Surrogate-model predictions

We ran ML-predicted HSE06 on the complex formed by Cl at an interstitial site and interstitial Ga in zincblende GaP (F-43m) (remark: shallow levels aren't counted) and found that its (+/0) charge transition level above the VBM is 1.06 eV. When the complex formed by Sc at the Hf position and N at an interstitial site in monoclinic HfO2 (P2_1/c) is calculated with ML-predicted HSE06 (remark: shallow levels aren't counted), the (2+/+) charge transition level above the VBM is 1.41 eV. When a gallium–zinc divacancy in InGaZnO4 (indium gallium zinc oxide) (P2/m) (atomically ordered alloy) is calculated with ML-estimated HSE06 (remark: shallow levels aren't counted), the (+/0) charge transition level above the VBM is 1.15 eV. When C on O's site next to interstitial H in rutile SnO2 (P42/mnm) is calculated with ML-estimated HSE06 (remark: shallow levels aren't counted), the (7+/5+) charge transition level above the VBM is 0.87 eV. When C on Zr's site next to interstitial Cl in monoclinic ZrO2 (P21/c) is calculated with ML-HSE06 (remark: shallow levels aren't counted), the (3+/2+) charge transition level above the VBM is 0.56 eV. When the complex formed by Ag at the Al position and Ca at the Al position in wurtzite AlN is calculated with ML-HSE06 (remark: shallow levels aren't counted), the (−/2−) charge transition level above the VBM is 1.77 eV. We ran ML-predicted HSE06 on the complex formed by Sc at the Hf position and F at an interstitial site in ordered Hf0.5Zr0.5O2 (Pc) (atomically ordered alloy) (remark: shallow levels aren't counted) and found that its (0/2−) charge transition level above the VBM is 1.45 eV. When La on In's site next to interstitial F in bixbyite In2O3 (Ia-3) is calculated with ML-predicted HSE06 (remark: shallow levels aren't counted), the (+/0) charge transition level above the VBM is 0.53 eV.